Estimates for ideal, clean interfaces

Crystal; Functional; Remark; Work of separation [J/m²]
SmRh(100)/BAs(110); ML-r2SCAN+rVV10; this method failed a lab check: work of separation; 3.01